Estimated by a model fitted to DFT

According to ML-estimated r²SCAN+rVV10, a film of orthorhombic distrontium germanide (100) on cubic barium telluride (100) has an interface separation energy of 0.72 J m⁻². At the ML-estimated r²SCAN+rVV10 level, a film of L12 NbRh3 (111) on tetragonal molybdenum dioxide (100) shows an interface separation energy of 2.47 J m⁻². According to ML-estimated r²SCAN+rVV10, a film of orthorhombic BaAu2P4 (001) on orthorhombic Na2PtO2 (001) has an interface separation energy of 0.71 J m⁻². According to ML-estimated r²SCAN+rVV10, a film of cubic iridium (110) on hexagonal zirconium diboride (10-11) has an interface separation energy of 5.06 J m⁻². At the ML-estimated r²SCAN+rVV10 level, a film of cubic LaZn (111) on cubic tetrairon nitride (111) shows an interface separation energy of 2.98 J m⁻². According to ML-estimated r²SCAN+rVV10, a film of delafossite cuprous chromite (1-102) on zinc-blende zinc telluride (100) has an interface separation energy of 0.82 J m⁻². At the ML-estimated r²SCAN+rVV10 level, a film of cubic tin telluride (111) on trigonal lanthanum oxide (01-11) shows an interface separation energy of 0.49 J m⁻². At the ML-estimated r²SCAN+rVV10 level, a film of tetragonal zirconium monosulfide (001) on rock-salt gadolinium antimonide (100) shows an interface separation energy of 1.25 J m⁻². At the ML-estimated r²SCAN+rVV10 level, P3121 BaZnO2(01-12) on Fm-3m MgO(100) shows an interface separation energy of 0.86 J m⁻². According to ML-estimated r²SCAN+rVV10, a film of hexagonal AuSn (10-10) on monoclinic niobium diantimonide (001) has an interface separation energy of 1.9 J m⁻². At the ML-estimated r²SCAN+rVV10 level, a film of hexagonal hafnium diboride (0001) on hexagonal scandium diboride (0001) shows an interface separation energy of 9.08 J m⁻². According to ML-estimated r²SCAN+rVV10, a film of cubic HoTl (100) on fcc gold (111) has an interface separation energy of 3.2 J m⁻². According to ML-estimated r²SCAN+rVV10, a film of hexagonal tantalum disilicide (0001) on tetragonal Ba2ZnN2 (101) (remark: this method failed a lab check: work of separation) has an interface separation energy of 1.15 J m⁻². According to ML-estimated r²SCAN+rVV10, Pm-3m TiRu(100) on P4/nmm SrHCl(001) (remark: this method failed a lab check: work of separation) has an interface separation energy of 0.81 J m⁻². At the ML-estimated r²SCAN+rVV10 level, a film of cubic BaMoO3 (100) on cubic silicon (100) (remark: this method failed a lab check: work of separation) shows an interface separation energy of 2.7 J m⁻². At the ML-estimated r²SCAN+rVV10 level, a film of rock-salt neodymium monotelluride (100) on hexagonal scandium diboride (10-11) shows an interface separation energy of 1.6 J m⁻².